# Machine-learning estimates for possibly hypothetical materials

When cubic SnF₃(100) with a ReO3-type ScF₃(110) overlayer is calculated with ML-r2SCAN+rVV10, the minimum distance across the interface d_min is 2.02 Å.
We ran ML-r2SCAN+rVV10 on hexagonal AuSn(101̄0) with a cubic SrCl₂(111) overlayer and found that its minimum distance across the interface d_min is 2.91 Å.
When wurtzite-stannite Cu₂MgSiS₄(110) with a Td-TaIrTe₄(001) overlayer is calculated with ML-r2SCAN+rVV10, the minimum distance across the interface d_min is 2.93 Å.
When Pm-3m RbCaF3(100) on Im-3m Mo(111) is calculated with ML-r2SCAN+rVV10, the minimum distance across the interface d_min is 2.14 Å.
We ran ML-r2SCAN+rVV10 on tetragonal SnO₂(101) with a cubic NiAl(110) overlayer, fit 3 and found that its minimum distance across the interface d_min is 1.77 Å.
When rhombohedral CaMgC₂O₆(213̄4) with a rhombohedral BaTiO₃(112̄0) overlayer is calculated with ML-r2SCAN+rVV10, the minimum distance across the interface d_min is 2.07 Å.
When cubic GaAs(111)B with a rhombohedral GaBO₃(101̄4) overlayer is calculated with ML-r2SCAN+rVV10, the minimum distance across the interface d_min is 1.91 Å.
We ran ML-r2SCAN+rVV10 on tetragonal MoSi₂(001) with a tetragonal Ti₅Te₄(100) overlayer, fit 2 and found that its minimum distance across the interface d_min is 2.48 Å.
We ran ML-r2SCAN+rVV10 on orthorhombic BaSiN₂(010) with a rhombohedral AlF₃(011̄2) overlayer and found that its minimum distance across the interface d_min is 2.82 Å.
We ran ML-r2SCAN+rVV10 on trigonal AlPO₄(101̄0) with an orthorhombic MgSiN₂(010) overlayer and found that its minimum distance across the interface d_min is 1.71 Å.
We ran ML-r2SCAN+rVV10 on tetragonal NbO₂(101) with a tetragonal Cs₂HgO₂(101) overlayer and found that its minimum distance across the interface d_min is 1.92 Å.
When tetragonal Pt₃Ge(211) with a hexagonal YSi₂(101̄0) overlayer is calculated with ML-r2SCAN+rVV10, the minimum distance across the interface d_min is 2.28 Å.
When I41/amd Sn(100) on Fm-3m MgO(100) is calculated with ML-r2SCAN+rVV10, the minimum distance across the interface d_min is 3.14 Å.
When I4/mmm Ca4Bi2O(001) on P-3m1 SrMg2Sb2(0001), fit 2 is calculated with ML-r2SCAN+rVV10, the minimum distance across the interface d_min is 2.99 Å.
We ran ML-r2SCAN+rVV10 on orthorhombic NiSi(111) with a face-centered cubic Au(111) overlayer and found that its minimum distance across the interface d_min is 2.38 Å.
We ran ML-r2SCAN+rVV10 on tetragonal TiAl₃(001) with a cubic LaMg(100) overlayer and found that its minimum distance across the interface d_min is 2.91 Å.
We ran ML-r2SCAN+rVV10 on P-62m NaO(10-10) on Fm-3m ZrN(100) and found that its minimum distance across the interface d_min is 1.97 Å.
We ran ML-r2SCAN+rVV10 on hexagonal LaZn₅(101̄0) with a tetragonal Ba₄As₂O(001) overlayer and found that its minimum distance across the interface d_min is 2.49 Å.
We ran ML-r2SCAN+rVV10 on Pm-3m NdZn(100) on P2/c InTaO4(010) and found that its minimum distance across the interface d_min is 2.32 Å.
When R-3m As(0001) on Pm-3m YB6(110), fit 3 is calculated with ML-r2SCAN+rVV10, the minimum distance across the interface d_min is 2.09 Å.
When TiO₂(100) [P4₂/mnm] with a W5Si3-type V₅Si₃(100) overlayer is calculated with ML-r2SCAN+rVV10, the minimum distance across the interface d_min is 1.86 Å.
We ran ML-r2SCAN+rVV10 on Pm-3m MgPd(100) on F-43m InAs(110) and found that its minimum distance across the interface d_min is 2.46 Å.
When R3c BiAlO3(11-20) on Pbam PbZrO3(100), fit 3 is calculated with ML-r2SCAN+rVV10, the minimum distance across the interface d_min is 1.96 Å.
When monoclinic NdS₂(100) with a cubic SrTiO₃(100) overlayer is calculated with ML-r2SCAN+rVV10, the minimum distance across the interface d_min is 2.41 Å.
We ran ML-r2SCAN+rVV10 on Fm-3m Al(111) on Pm-3m Ti3InN(100) and found that its minimum distance across the interface d_min is 2.21 Å.
We ran ML-r2SCAN+rVV10 on P4/nmm PbBrF(001) on P4/nmm LaOBr(001) and found that its minimum distance across the interface d_min is 3.55 Å.
When P-6m2 WN(10-10) on Fm-3m PbTe(100), fit 2 is calculated with ML-r2SCAN+rVV10, the minimum distance across the interface d_min is 3.06 Å.
We ran ML-r2SCAN+rVV10 on cubic RbBr(100) with a cubic Si(110) overlayer and found that its minimum distance across the interface d_min is 2.47 Å.
When rhombohedral GeSb₂Te₄(0001) with a rhombohedral KLaS₂(0001) overlayer is calculated with ML-r2SCAN+rVV10, the minimum distance across the interface d_min is 3.55 Å.
When trigonal Ho₂O₂Se(011̄1) with a hexagonal Ru(0001) overlayer is calculated with ML-r2SCAN+rVV10, the minimum distance across the interface d_min is 2.19 Å.
We ran ML-r2SCAN+rVV10 on tetragonal KAgO(110) with a hexagonal Al₅C₃N(0001) overlayer, fit 2 and found that its minimum distance across the interface d_min is 1.91 Å.
When cubic CeO₂(111) with a body-centered cubic Li(100) overlayer is calculated with ML-r2SCAN+rVV10, the minimum distance across the interface d_min is 1.86 Å.